Calculated results with some random noise added

Si₂N₂O (No. 36), C on the N site next to a vacancy on the N sublattice (C_N–V_N) by approximate HSE (remark: C_N–v_N can rearrange into a lower defect; v_N can rearrange into a lower defect) → E_b for C_N⁻ + V_N⁻ → (C_N-V_N)²⁻ (energy cost of separating the pair) -0.43 eV
AlAs, C on the As site next to C on the As site (C_As–C_As) by approximate HSE → E_b for neutral pair from neutral constituents (energy cost of separating the pair) -1 eV
beta-Si3N4 (P63/m), Al on Si's site next to C on N's site by approximate HSE → E_b for Al_Si⁻ + C_N⁺ → (Al_Si-C_N)⁰ (energy cost of separating the pair) 0.68 eV
α-Al2O3 (R-3c), C on Al's site next to a vacancy of Al by approximate HSE (remark: v_Al can rearrange into a lower defect) → E_b for C_Al⁺ + V_Al⁰ → (C_Al-V_Al)⁺ (energy cost of separating the pair) 1.43 eV
monoclinic HfO2 (P21/c), Ca on Hf's site next to In on Hf's site by approximate HSE (remark: the host may rearrange around Ca_Hf–In_Hf(0); the host may rearrange around Ca_Hf(0)) → E_b for neutral pair from neutral constituents (energy cost of separating the pair) 1.28 eV
2H-MoS2 (P63/mmc), F on S's site next to Ti on Mo's site by approximate HSE → E_b for F_S⁰ + Ti_Mo⁻ → (F_S-Ti_Mo)⁻ (energy cost of separating the pair) 1.15 eV
C (Fd-3m), As on C's site next to O on C's site by approximate HSE (remark: As_C–O_C(0) has rearranged away from the named sites) → E_b for neutral pair from neutral constituents (energy cost of separating the pair) 4.77 eV
zircon-type ZrSiO₄, Al on the Si site next to F on the O site (Al_Si–F_O) by approximate HSE (remark: the host may rearrange around F_O(-1)) → E_b for Fermi level at the host's own trapped electron's level (energy cost of separating the pair) -0.41 eV